Machine-learning estimates for known or invented materials (not first-principles results):

[ML-r2SCAN with hybrid band edges] amorphous Ho0.6Hf0.4O1.7 on 4H-SiC (remark: a learned potential made the glass; this method failed a lab check; 4f levels left out): CBO (Ho0.6Hf0.4O1.7 relative to 4H-SiC) = 0.33 eV
[ML-r2SCAN with hybrid band edges] amorphous P0.8Ta0.2O1.7 gate dielectric on single-layer WSe2 (remark: a learned potential made the glass; this method failed a lab check): CBO (P0.8Ta0.2O1.7 relative to WSe2) = 1.22 eV
[ML-r2SCAN with hybrid band edges] amorphous TbDyO3 gate dielectric on 4H-SiC (remark: a learned potential made the glass; this method failed a lab check; 4f levels left out): CBO (TbDyO3 relative to 4H-SiC) = -0.25 eV
[ML-r2SCAN with hybrid band edges] amorphous SrO gate dielectric on Ge (remark: a learned potential made the glass; this method failed a lab check): CBO (SrO relative to Ge) = 1.66 eV
[ML-r2SCAN with hybrid band edges] amorphous P0.9Si0.1O2.45 gate dielectric on SiGe (remark: a learned potential made the glass; this method failed a lab check): CBO (P0.9Si0.1O2.45 relative to SiGe) = 4.06 eV
[ML-r2SCAN with hybrid band edges] amorphous Tb0.9Y0.1O1.5 gate dielectric on single-layer MoS2 (remark: a learned potential made the glass; this method failed a lab check; 4f levels left out): CBO (Tb0.9Y0.1O1.5 relative to MoS2) = 3.30 eV
[ML-r2SCAN with hybrid band edges] amorphous Er0.7Hf0.3O1.65 on Si (remark: a learned potential made the glass; this method failed a lab check; 4f levels left out): CBO (Er0.7Hf0.3O1.65 relative to Si) = 1.64 eV
[ML-r2SCAN with hybrid band edges] amorphous Y0.9Lu0.1O1.5 gate dielectric on GaN (remark: a learned potential made the glass; this method failed a lab check): CBO (Y0.9Lu0.1O1.5 relative to GaN) = 1.32 eV
[ML-r2SCAN with hybrid band edges] amorphous HfSnO4 gate dielectric on 4H-SiC (remark: a learned potential made the glass; this method failed a lab check): CBO (HfSnO4 relative to 4H-SiC) = -0.77 eV
[ML-r2SCAN with hybrid band edges] amorphous B0.8Al0.2O1.5 on GaN (remark: a learned potential made the glass; this method failed a lab check): CBO (B0.8Al0.2O1.5 relative to GaN) = 4.51 eV
[ML-r2SCAN with hybrid band edges] amorphous Al0.8Nd0.2O1.5 gate dielectric on Ge (remark: a learned potential made the glass; this method failed a lab check; 4f levels left out): CBO (Al0.8Nd0.2O1.5 relative to Ge) = 2.87 eV
[ML-r2SCAN with hybrid band edges] amorphous Hf0.6Ta0.4O1.34N0.57 on 4H-SiC (remark: a learned potential made the glass; this method failed a lab check): CBO (Hf0.6Ta0.4O1.34N0.57 relative to 4H-SiC) = -0.18 eV
[ML-r2SCAN with hybrid band edges] amorphous La0.7P0.3O1.8 gate dielectric on GaN (remark: a learned potential made the glass; this method failed a lab check): CBO (La0.7P0.3O1.8 relative to GaN) = 2.68 eV
[ML-r2SCAN with hybrid band edges] amorphous Be0.6Ge0.4O1.4 gate dielectric on Ga2AsP (remark: a learned potential made the glass; this method failed a lab check): CBO (Be0.6Ge0.4O1.4 relative to Ga2AsP) = 1.24 eV
[ML-r2SCAN with hybrid band edges] amorphous Ni0.7Hf0.3O1.3 gate dielectric on 4H-SiC (remark: a learned potential made the glass; this method failed a lab check): CBO (Ni0.7Hf0.3O1.3 relative to 4H-SiC) = 0.46 eV
[ML-r2SCAN with hybrid band edges] amorphous Al0.5Si0.5O1.27N0.32 gate dielectric on GaSb (remark: a learned potential made the glass; this method failed a lab check): CBO (Al0.5Si0.5O1.27N0.32 relative to GaSb) = 3.00 eV
[ML-r2SCAN with hybrid band edges] amorphous Dy2O3 on 4H-SiC (remark: a learned potential made the glass; this method failed a lab check; 4f levels left out): CBO (Dy2O3 relative to 4H-SiC) = -0.31 eV
[ML-r2SCAN with hybrid band edges] amorphous Ta0.7In0.3O2.2 gate dielectric on Si (remark: a learned potential made the glass; this method failed a lab check): CBO (Ta0.7In0.3O2.2 relative to Si) = 0.62 eV
[ML-r2SCAN with hybrid band edges] amorphous Ho2O3 gate dielectric on SiGe3 (remark: a learned potential made the glass; this method failed a lab check; 4f levels left out): CBO (Ho2O3 relative to SiGe3) = 2.14 eV
[ML-r2SCAN with hybrid band edges] amorphous Sc0.9Zn0.1O1.45 on Ge (remark: a learned potential made the glass; this method failed a lab check): CBO (Sc0.9Zn0.1O1.45 relative to Ge) = 2.58 eV
[ML-r2SCAN with hybrid band edges] amorphous Ca0.6Nb0.4O1.5 gate dielectric on single-layer MoSe2 (remark: a learned potential made the glass; this method failed a lab check): CBO (Ca0.6Nb0.4O1.5 relative to MoSe2) = 2.32 eV
[ML-r2SCAN with hybrid band edges] amorphous Al2Mg2O5 gate dielectric on GaN (remark: a learned potential made the glass; this method failed a lab check): CBO (Al2Mg2O5 relative to GaN) = 1.80 eV
[ML-r2SCAN with hybrid band edges] amorphous Sm0.5Zn0.5O0.91N0.23 gate dielectric on SiGe (remark: a learned potential made the glass; this method failed a lab check; 4f levels left out): CBO (Sm0.5Zn0.5O0.91N0.23 relative to SiGe) = 0.82 eV
[ML-r2SCAN with hybrid band edges] amorphous Ge0.5Ta0.5O1.93N0.21 gate dielectric on GaN (remark: a learned potential made the glass; this method failed a lab check): CBO (Ge0.5Ta0.5O1.93N0.21 relative to GaN) = 1.31 eV